Neural-network predictions for materials that may not exist.

Calculations on a-Si27.1Zr3.7Al3O66.2 with ML-r2SCAN+rVV10 (remark: a learned potential made the glass) yield a mass per unit volume of 2.53 g/cm^3. Calculations on amorphous Si76Ca24 oxynitride with 6% N with ML-r2SCAN+rVV10 (remark: a learned potential made the glass) yield a mass per unit volume of 2.55 g/cm^3. Calculations on WFeTa metallic glass (atomic ratio W:Fe:Ta = 57:27:16) with ML-DFT-r2SCAN (remark: a learned potential made the glass) yield a mass per unit volume of 16.08 g/cm^3. Calculations on amorphous Si85Zr15 oxide with ML-r2SCAN+rVV10 (remark: a learned potential made the glass) yield a mass per unit volume of 2.59 g/cm^3. Calculations on amorphous Ta4Si75Te21 with ML-r2SCAN+rVV10 (remark: a learned potential made the glass) yield a mass per unit volume of 3.84 g/cm^3. With ML-r2SCAN+rVV10, we obtain for glassy S0.52Si0.26Sb0.22 (remark: a learned potential made the glass) a mass per unit volume of 2.87 g/cm^3. Calculations on amorphous Ni81Zr19 oxynitride with 87% N with ML-r2SCAN+rVV10 (remark: a learned potential made the glass) yield a mass per unit volume of 6.06 g/cm^3. Calculations on a-SiAsTeSe (atomic ratio Si:As:Te:Se = 10:21:55:14) with ML-r2SCAN+rVV10 (remark: a learned potential made the glass) yield a mass per unit volume of 4.95 g/cm^3.